Na1 Si1 Te3 (space group C2/m)
functional: ML-r2SCAN+rVV10
estimated VBM–CBM gap: 0.9 eV

a-Si–Ta–O–N (32.4 at.% Si, 2.8 at.% Ta, 50.5 at.% O and 14.2 at.% N)
functional: ML-r²SCAN
remark: a learned potential made the glass
estimated bandgap with tail states: 2.8 eV

niobium oxide (Nb2O3) (space group Pnma), (100) facet
functional: ML-RPBE
fluorine adsorption energy calculated with the RPBE functional: -1.5 eV

a-SiN0.19 (density 2.263 g/cm³)
functional: ML-r2SCAN+rVV10
remark: a learned potential made the glass
formation energy per atom: 0.0 eV atom⁻¹

zinc nickel oxide (Zn4NiO5) (space group R3m), (01-12) facet, from the bulk band edges
functional: ML-HSE06
ionization energy: 6.4 eV

strontium yttrium oxide (Sr3YO4) (space group Pm-3m)
functional: ML-r²SCAN
formation energy from the elements: -3.0 eV atom⁻¹

ZnSe/InAs, strained to GaSb (110)
functional: ML-HSE06 with spin–orbit coupling
remark: this method failed a lab check
conduction-band edge of InAs above that of ZnSe: -0.4 eV

a-Si–Al–O–N (32.2 at.% Si, 7.1 at.% Al, 32.2 at.% O and 28.5 at.% N)
functional: ML-r2SCAN+rVV10
remark: a learned potential made the glass
formation energy per atom: -2.0 eV atom⁻¹

C19H15F3As2 (space group P-1)
functional: ML-r2SCAN+rVV10
electron effective mass: 5 m₀

Al3Cr on amorphous ZrO2
functional: ML-r²SCAN
remark: a learned potential made the glass
rigid work of separation: 1.9 J/m²

manganese silicide (MnSi) (space group Pnma), (210) facet
functional: ML-r²SCAN
work function φ: 4.6 eV

(01-13)-oriented Mg2 Se1 Te2 Zn1 surface (space group P3m1)
functional: ML-r2SCAN+rVV10
surface energy: 0.5 J/m²